Surrogate-model predictions

Task: estimate the estimated r2SCAN+rVV10 result for a film of Pm-3m BaNbO3(110) on P63/m Ti3Se4(10-10).
Answer: ideal work of separation 1.4 J m-2

Q: What does estimated r2SCAN+rVV10 give for strontium(001)/Ta-ended tantalum diboride (0001) (aluminium diboride structure) (remark: this method has passed no lab check, and failed one on pairs that react)?
A: The ideal work of separation is 1.8 J m-2.

Task: estimate the estimated r2SCAN+rVV10 result for a film of Fm-3m lanthanum monosulfide (100) on C2 Ni5Ge3(100).
Answer: ideal work of separation 2.1 J m-2

Task: estimate the estimated r2SCAN+rVV10 result for a film of Pnma iridium monosilicide (010) on P63/mmc Mo2GaC(0001).
Answer: ideal work of separation 5 J m-2

Q: What does estimated r2SCAN+rVV10 give for a film of P6/mmm YGa2(10-11) on F-43m gallium arsenide (110) (remark: this method failed a lab check: work of separation)?
A: The ideal work of separation is 1.5 J m-2.

Q: What does estimated r2SCAN+rVV10 give for Ca(111) on AlF3(10−10) (rhombohedral trifluoride structure) (remark: this method failed a lab check: a work of adhesion's change between two substrates)?
A: The ideal work of separation is 1.8 J m-2.

Task: estimate the estimated r2SCAN+rVV10 result for a film of P42/mnm dititanium nitride (110) on Pnma nickel germanide (001).
Answer: ideal work of separation 4.2 J m-2

Q: What does estimated r2SCAN+rVV10 give for a film of I4/mcm dizirconium silicide (101) on Pm-3m MgPd(110)?
A: The ideal work of separation is 2.6 J m-2.

Task: estimate the estimated r2SCAN+rVV10 result for a film of Immm Sr2PdO3(001) on Cmcm silver copper sulfide (100).
Answer: ideal work of separation 0.5 J m-2

Task: estimate the estimated r2SCAN+rVV10 result for a film of Fm-3m rubidium telluride (111) on R-3c gallium oxide (0001).
Answer: ideal work of separation 0.7 J m-2

Q: What does estimated r2SCAN+rVV10 give for a film of P63/mmc SrAgP(0001) on P-6m2 gallium selenide (0001)?
A: The ideal work of separation is 0.6 J m-2.

Task: estimate the estimated r2SCAN+rVV10 result for a film of P4/mmm NbIr(101) on P-1 magnesium pyrovanadate (001) (remark: this method failed a lab check: work of separation).
Answer: ideal work of separation 1.7 J m-2

Task: estimate the estimated r2SCAN+rVV10 result for a film of Pm-3m TiTc(111) on F-43m SiGe(110) (remark: this method failed a lab check: work of separation).
Answer: ideal work of separation 4.1 J m-2

Task: estimate the estimated r2SCAN+rVV10 result for a film of P6222 tantalum digermanide (0001) on R-3m bismuth telluride (0001) (remark: this method failed a lab check: work of separation).
Answer: ideal work of separation 0.9 J m-2

Task: estimate the estimated r2SCAN+rVV10 result for a film of Fm-3m SnF3(100) on Pm-3m strontium zirconate (100).
Answer: ideal work of separation 1.6 J m-2

Task: estimate the estimated r2SCAN+rVV10 result for a film of P-62m CaAgAs(10-10) on R-3m Bi2Te2Se(0001).
Answer: ideal work of separation 0.7 J m-2

Task: estimate the estimated r2SCAN+rVV10 result for a film of Pm-3m VIr3(110) on P63/mmc ruthenium(10-11).
Answer: ideal work of separation 5.6 J m-2

Task: estimate the estimated r2SCAN+rVV10 result for a film of P6422 tantalum disilicide (10-11) on P-3m1 ThCu2P2(0001) (remark: this method failed a lab check: work of separation).
Answer: ideal work of separation 1.8 J m-2

Q: What does estimated r2SCAN+rVV10 give for Fm-3m Rh(110) on I4/mcm Fe2B(101)?
A: The ideal work of separation is 4.3 J m-2.

Task: estimate the estimated r2SCAN+rVV10 result for Pnma NiSi(001) on P-3m1 TiSe2(0001).
Answer: ideal work of separation 0.9 J m-2

Task: estimate the estimated r2SCAN+rVV10 result for a film of I4/m Ti5Te4(100) on Fm-3m germanium telluride (110) (remark: this method failed a lab check: work of separation).
Answer: ideal work of separation 0.3 J m-2

Q: What does estimated r2SCAN+rVV10 give for titanium nitride (001)/dititanium nitride (110) (anti-rutile structure) (remark: this method has passed no lab check, and failed one on pairs that react)?
A: The ideal work of separation is 2.2 J m-2.

Q: What does estimated r2SCAN+rVV10 give for a film of P63/mmc vanadium aluminum carbide (10-10) on P63/mmc hafnium(10-10)?
A: The ideal work of separation is 3.3 J m-2.

Q: What does estimated r2SCAN+rVV10 give for a film of R-3 MgPSe3(0001) on C2/m aluminum niobate (001)?
A: The ideal work of separation is 0.2 J m-2.

Task: estimate the estimated r2SCAN+rVV10 result for Fm-3m NbN(100) on P63mc PbI2(0001) [4H polytype] (remark: this method failed a lab check: work of separation).
Answer: ideal work of separation 0.4 J m-2

Q: What does estimated r2SCAN+rVV10 give for a film of R-3m Ti5Al2C3(0001) on Pmmm potassium aurate (001) (remark: this method failed a lab check: work of separation)?
A: The ideal work of separation is 0.3 J m-2.

Task: estimate the estimated r2SCAN+rVV10 result for Pm-3m CoGa(110) on I4/m Ba2CaWO6(112) (remark: this method failed a lab check: work of separation).
Answer: ideal work of separation 1.4 J m-2

Q: What does estimated r2SCAN+rVV10 give for a film of P63/mmc magnesium(0001) on I4/mmm strontium orthotitanate (110) (remark: this method failed a lab check: work of separation)?
A: The ideal work of separation is 0.8 J m-2.

Q: What does estimated r2SCAN+rVV10 give for Fm-3m KBr(100) on F-43m AlP(110)?
A: The ideal work of separation is 0.3 J m-2.

Q: What does estimated r2SCAN+rVV10 give for a film of Ia-3 indium oxide (100) on R-3m magnesium cyanamide (01-12)?
A: The ideal work of separation is 0.9 J m-2.

Task: estimate the estimated r2SCAN+rVV10 result for a film of Pm-3m CoGa(110) on Im-3m molybdenum(111).
Answer: ideal work of separation 3.9 J m-2

Q: What does estimated r2SCAN+rVV10 give for P63/mmc Nd(0001) on P63/mmc NiSb(10-10)?
A: The ideal work of separation is 2.5 J m-2.